Estimates, from a fitted model

Columns: ML-estimated formation enthalpy [eV/atom]; ML-estimated Debye temperature [kelvin]; ML-estimated atomic volume [Å³]; ML-estimated thermal conductivity [W m⁻¹ K⁻¹]
Cs4Yb5In6Au4 | -0.51 129 32.4 5.7
SnH4Se2O10 | -1.06 310 11.70 2.1
Ag6GeSeO8 | -0.68 242 14.34 1.1
CaGe2Br6 | -1.17 151 31.3 0.66
Hf5Pb3 | -0.36 181 22.6 5.1
orthorhombic NaCu2S2 (Pnma) | -0.62 282 17.27 5.5
PrY7O12 | -3.91 468 15.13 5.4
holmium(III) selenide | -2.10 228 27.1 2.0
Te2C | 0.83 113 31.8 4.6
Cd(CoO2)2 | -1.35 439 10.40 7.8
cubic cerium monocarbide (Fm-3m) | -0.48 296 18.72 12
SnS3 | -0.49 239 22.6 2.8
LaAl0.56Ni4.44 | -0.34 365 14.65 20
Mn3Al4S3O15 | -2.36 450 13.19 2.4
Sn3Ir | -0.30 252 21.8 9
SiAgF5 | -2.77 251 13.19 0.9
Sr(NaO)2 | -2.15 462 15.19 6.5
rhombohedral Cs4GeBr6 (R-3c) | -1.69 117 40.2 0.32
Mn0.15Zn0.85O | -1.84 405 12.17 10
Cu3Pd0.15Pt0.85 | -0.11 309 12.67 130
K4Er2Se3O10 | -2.19 297 16.74 1.6
TaH2CCl2O7 | -1.23 237 14.12 1.5
CaIr | -0.29 231 20.7 40
SmOs2 | -0.21 232 18.29 10
Mo2CuC | 0.01 424 12.28 24
trigonal Rh2Pd3 (P-3m1) | 0.02 367 14.33 78
ZnSm12H10O24 | -2.88 369 11.97 1.7
CaFe2 | 0.06 329 17.24 15
V3Ba2 | 0.16 165 28.2 3.9
iron(III) iodide | -0.30 120 35.6 1.1
YLuO3 | -3.92 437 13.97 4.7
NiCo2(H2O)2 | -0.67 471 7.41 20